Properties predicted by machine learning (not calculations):

[ML-r²SCAN+U shifted to the HSE06 gap] TiVO4 [Cm]: photon energy at which the direct absorption coefficient reaches 10 μm⁻¹ = 3.19 eV
[ML-r²SCAN+rVV10 shifted to the HSE06 gap] C26H29NO6 [P1]: photon energy at which the direct absorption coefficient reaches 10 μm⁻¹ = 4.54 eV
[ML-r²SCAN shifted to the HSE06 gap] ordered Cs0.5Na0.5GaH4 [R-3]: photon energy at which the direct absorption coefficient reaches 10 μm⁻¹ = 6.55 eV
[ML-r²SCAN+rVV10 shifted to the HSE06 gap] BiOF (bismuthyl fluoride) [P2_1/m]: photon energy at which the direct absorption coefficient reaches 10 μm⁻¹ = 5.04 eV
[ML-r²SCAN shifted to the HSE06 gap] RbYMo2O8 [P-3m1]: photon energy at which the direct absorption coefficient reaches 10 μm⁻¹ = 5.74 eV
[ML-r²SCAN+U shifted to the HSE06 gap] Ba2NiIrO6 [Fm-3m]: photon energy at which the direct absorption coefficient reaches 10 μm⁻¹ = 2.34 eV
[ML-r²SCAN+rVV10 shifted to the HSE06 gap] NaTlPb2Cl6 [R3]: photon energy at which the direct absorption coefficient reaches 10 μm⁻¹ = 4.58 eV
[ML-r²SCAN+rVV10 shifted to the HSE06 gap] LuTeBr [Pmmn]: photon energy at which the direct absorption coefficient reaches 10 μm⁻¹ = 3.25 eV
[ML-r²SCAN+rVV10 shifted to the HSE06 gap] LiPb2SbTe4 [P2/m]: photon energy at which the direct absorption coefficient reaches 10 μm⁻¹ = 1.26 eV
[ML-r²SCAN shifted to the HSE06 gap + spin-orbit coupling] Sr5BiSbO2 [P4/mmm]: photon energy at which the direct absorption coefficient reaches 10 μm⁻¹ = 2.22 eV
[ML-r²SCAN shifted to the HSE06 gap] Cu3S2(AsS4) [I4_1/a]: photon energy at which the direct absorption coefficient reaches 10 μm⁻¹ = 1.76 eV
[ML-r²SCAN+U shifted to the HSE06 gap] MnNbFeO6 [P2_1/m]: photon energy at which the direct absorption coefficient reaches 10 μm⁻¹ = 3.36 eV
[ML-r²SCAN shifted to the HSE06 gap] La2AgBiO6 [R3]: photon energy at which the direct absorption coefficient reaches 10 μm⁻¹ = 2.57 eV
[ML-r²SCAN shifted to the HSE06 gap + spin-orbit coupling] ZrPtBr6 [C2/m]: photon energy at which the direct absorption coefficient reaches 10 μm⁻¹ = 3.16 eV
[ML-r²SCAN shifted to the HSE06 gap] CsRbZnSi [P21/m]: photon energy at which the direct absorption coefficient reaches 10 μm⁻¹ = 1.79 eV
[ML-r²SCAN shifted to the HSE06 gap] Gd12Nb3PO28 [C2/m]: photon energy at which the direct absorption coefficient reaches 10 μm⁻¹ = 5.25 eV
[ML-r²SCAN+rVV10 shifted to the HSE06 gap] C13H9ClO2 [P-1]: photon energy at which the direct absorption coefficient reaches 10 μm⁻¹ = 3.76 eV
[ML-r²SCAN shifted to the HSE06 gap] Sr3Ce2HfN6 [C2/m]: photon energy at which the direct absorption coefficient reaches 10 μm⁻¹ = 2.19 eV
[ML-r²SCAN shifted to the HSE06 gap] Ba4V3Sn2O4F25 [Cc]: photon energy at which the direct absorption coefficient reaches 10 μm⁻¹ = 5.46 eV
[ML-r²SCAN+rVV10 shifted to the HSE06 gap] Bi2TlSe4Br [C2/m]: photon energy at which the direct absorption coefficient reaches 10 μm⁻¹ = 2.08 eV
[ML-r²SCAN+U shifted to the HSE06 gap] CuV2O4(SeO3)2 [P-1]: photon energy at which the direct absorption coefficient reaches 10 μm⁻¹ = 4.04 eV
[ML-r²SCAN shifted to the HSE06 gap] Mg2Hg(NaF2)F4 [C2/m]: photon energy at which the direct absorption coefficient reaches 10 μm⁻¹ = 3.42 eV
[ML-r²SCAN shifted to the HSE06 gap] K2V2Cu2Sb2O13 [P6_3mc]: photon energy at which the direct absorption coefficient reaches 10 μm⁻¹ = 4.08 eV
[ML-r²SCAN shifted to the HSE06 gap] Cs2Sr(SeO3)2 [R-3m]: photon energy at which the direct absorption coefficient reaches 10 μm⁻¹ = 6.05 eV
[ML-r²SCAN shifted to the HSE06 gap] NaBaHf2Cl11 [I4/m]: photon energy at which the direct absorption coefficient reaches 10 μm⁻¹ = 5.37 eV
[ML-r²SCAN shifted to the HSE06 gap] ordered K1.5Rb1.5B6O10F [R3m]: photon energy at which the direct absorption coefficient reaches 10 μm⁻¹ = 8.56 eV
[ML-r²SCAN shifted to the HSE06 gap] K2CaS2O6 [Cm]: photon energy at which the direct absorption coefficient reaches 10 μm⁻¹ = 6.62 eV
[ML-r²SCAN shifted to the HSE06 gap] La3TiN4F [Pnma]: photon energy at which the direct absorption coefficient reaches 10 μm⁻¹ = 3.16 eV
[ML-r²SCAN+rVV10 shifted to the HSE06 gap] Te12H10Cl2N2Mg [P-1]: photon energy at which the direct absorption coefficient reaches 10 μm⁻¹ = 1.86 eV
[ML-r²SCAN shifted to the HSE06 gap] NaSr4SiS4 [P-42m]: photon energy at which the direct absorption coefficient reaches 10 μm⁻¹ = 2.32 eV
[ML-r²SCAN shifted to the HSE06 gap] CsC2PH6Se2 [C2/c]: photon energy at which the direct absorption coefficient reaches 10 μm⁻¹ = 4.39 eV
[ML-r²SCAN+U shifted to the HSE06 gap] CuCr2O6 [P-1]: photon energy at which the direct absorption coefficient reaches 10 μm⁻¹ = 2.43 eV